According to ML-DFT (r2SCAN), HfZr11In3Si3 (space group Fmm2) has a bulk modulus B0 of 115 GPa.
At the ML-DFT (r2SCAN) level, a dilute P solute in Ga (space group Fm-3m) shows an E_sol relative to the pure solute element of 0.72 eV.
At the ML-r2SCAN+U level, NaCuMgTaO4 (space group P2_1/m) shows an εs of 16.3.
According to ML-DFT (r2SCAN), Ba3PtGa (space group P2_1/m) has an electron-phonon resistivity at 300 K of 148 μΩ·cm.
According to ML-hybrid DFT (HSE06), the neutral O vacancy (V_O) in HgCoSb2O5 (space group P-1) (in the oxygen-rich limit) has a formation energy of 3.01 eV.
At the ML-r2SCAN+D3 level, non-crystalline GeSbSe (atomic ratio Ge:Sb:Se = 7:10:83) (remark: a learned potential made the glass) shows a formation energy of -0.02 eV/atom.
At the ML-DFT (r2SCAN) level, the (102) surface of LiP3H2 (space group Pc) shows a surface energy σ of 0.22 J/m2.
According to ML-r2SCAN with hybrid band edges, amorphous HfSnO3 on GaN (remark: a learned potential made the glass; this method failed a lab check) has a conduction band offset of the insulator with respect to the semiconductor of 0.13 eV.
At the ML model of the study of adsorption in HSE06+D4 (starting from r2SCAN's structures) level, the (01-12) surface of Cs3K(SeO3)2 (space group P-3m1) shows a ΔE_ads(H2O) at the HSE06-D4 level of -0.81 eV.
At the ML-r2SCAN+rVV10 with HSE06 band edges level, the CaMg2N2(10-11) (P-3m1)/RuAl2(111) (Fddd) heterojunction shows a valence band offset of the film with respect to the substrate of -1.98 eV.
At the ML-DFT (r2SCAN) level, the Y6Mg2O2P (131) surface (space group C2/m) shows a surface energy σ of 0.91 J/m2.
According to ML-DD-RSH-CAM, a Cl substitutional on S (Cl_S) in MgS (space group F-43m) (remark: further charges may be stable) has a (0/−) defect level above the top of the valence band of 5.22 eV.
At the ML-DFT (r2SCAN) level, VRhO4 (space group I4_1/a) shows an εs of 30.6.
According to ML-r2SCAN+rVV10, non-crystalline GaMgS (atomic ratio Ga:Mg:S = 48:8:44) (remark: a learned potential made the glass) has a volumetric mass density of 3.85 g cm⁻³.
At the ML-r2SCAN with hybrid band edges level, a GaP channel with an amorphous La0.6Ta0.4O1.9 dielectric (remark: a learned potential made the glass; this method failed a lab check) shows a conduction band offset of the insulator with respect to the semiconductor of 1.36 eV.
According to ML-hybrid DFT (HSE06), Mg6Sn2Ge (space group P-3m1) has a predicted band gap of 0.29 eV.
According to ML-r2SCAN+rVV10, LaGa2(0001) (P6/mmm) grown on GeAsSe(001) (Pnna) (remark: this method failed a lab check) has a work of separation (WoS) of 2.25 J/m2.
According to ML-DFT (r2SCAN), Y15B3Te8S4 (space group P-3m1) has an electron-phonon resistivity at 300 K of 63 μΩ·cm.
According to ML-r2SCAN+rVV10, the (110) surface of Al3TeS2 (space group Cm) has an ionisation energy of 5.48 eV.
At the ML-DFT (r2SCAN) level, CaSeO4 (space group I4_1/amd) shows a shear modulus G of 33.8 GPa.
According to ML-DFT (r2SCAN), a film of Ba3Au on amorphous SiO2 (remark: a learned potential made the glass) has an unrelaxed Wad of 2.58 J/m2.
According to ML-hybrid DFT (HSE06), the Ge vacancy (V_Ge) in TlAlSeGe (space group I2_12_12_1) (remark: further charges may be stable) has a (0/−) defect level above the top of the valence band of 0.49 eV.
At the ML-DFT (r2SCAN) level, the Cd4Bi3 (211) surface (space group I-43d) shows a nitrogen adsorption energy calculated with the r²SCAN functional of 1.54 eV.
At the ML-r2SCAN+U and HSE06 level, FeRh2F8 (space group P2_1/c) shows an εs of 5.64.
At the ML-r2SCANh level, the neutral Ba vacancy (V_Ba) in Ba3Sr4In4Se12 (space group P1) (in the barium-rich limit) shows a formation energy of 5.54 eV.
At the ML-DFT (r2SCAN) level, non-crystalline In23.3Si9.2Ga3.8Al1.9O61.8 (remark: a learned potential made the glass) shows a static dielectric constant of 12.0.
At the ML model of the study of a defect (r2SCAN+rVV10, against HSE06's band edges) level, interstitial Li in Li2Ga2TeSe3 (space group C2) (remark: further charges may be stable) shows an E_form (mid-gap Fermi level, growth conditions favoring the defect) of 0.54 eV.
At the ML-DFT (r2SCAN) level, the neutral Te vacancy (V_Te) in La4GeTe4 (space group Cmce) (in the tellurium-rich limit) shows a formation energy of 3.88 eV.
At the ML-DFT (r2SCAN) level, BaRa3Sc4Al4Te16 (space group Cm) shows an ε_elec from r2SCAN of 7.38.
At the ML-DFT (r2SCAN) level, the SrScAs (10-10) surface (space group P6_3/mmc) shows a surface energy σ of 0.59 J/m2.
At the ML-DFT (r2SCAN) level, crystalline Ti3Ir on amorphous Al2O3 with 7 O/nm² between them (remark: a learned potential made the glass) shows an unrelaxed Wad of 2.93 J/m2.
According to ML-HSE06 + spin-orbit coupling, the In0.25Al0.75As0.375Sb0.625/Al0.4375In0.5625As heterojunction (substrate: In0.2325Ga0.7675As(001)) (remark: this method failed a lab check) has a valence band offset of the first layer with respect to the second layer of 0.63 eV.